Estimates, from a fitted model

Columns: ML-estimated band-gap energy [eV]; ML-estimated thermal conductivity κ [W m⁻¹ K⁻¹]; ML-estimated highest phonon frequency ω_max [cm⁻¹]; ML-estimated formation enthalpy [eV/atom]; ML-estimated bulk modulus B [gigapascals]
CsLuGe2Se6: 1.99 0.63 305 -1.0 21.7
Bi2Se2O7: 3.49 1.25 782 -1.1 54
barium calcium manganese arsenide (Ba0.92Ca0.08Mn2As2) (I4/mmm): 0.80 2.04 239 -0.8 45.9
samarium zirconium nitride (SmZr6N9): 1.72 4.00 730 -1.8 202
rubidium zinc chloride (Rb3ZnCl5): 6.38 0.80 272 -2.1 14.4
cesium terbium cadmium sulfide (CsTbCdS3): 3.16 1.06 313 -1.7 29.8
YRbGeS4: 3.19 1.32 433 -1.5 26.3
Li0.8H0.2Si2N3: 6.28 16.4 1169 -1.3 162
Cd0.98Ca0.02Se2O5: 4.24 1.77 840 -1.1 39.2
Fe4Ba6B14O33: 2.73 3.02 1482 -2.7 70
Ag2LiH6N3: 3.03 1.44 2923 -0.14 26.1
thallium erbium yttrium telluride (TlEr0.92Y0.08Te2): 0.99 0.81 147 -1.1 33.2
Mo0.26W0.74S0.93Se1.07: 1.77 29.1 436 -0.78 55
Li0.62Zn0.38Ge1.9Ga0.1N3: 3.50 14.4 864 -0.46 145
FeLaSi3O9: 3.32 3.19 1132 -3.0 117
titanium zirconium sulfide (Ti0.85Zr0.15S2): 0.78 3.87 376 -1.5 46.0